Surrogate-model predictions for known or invented materials

Task: estimate the ML-r2SCAN+rVV10 result for InGa2As3 [Imm2].
Answer: predicted smallest direct band-gap energy E_g,dir 0.55 eV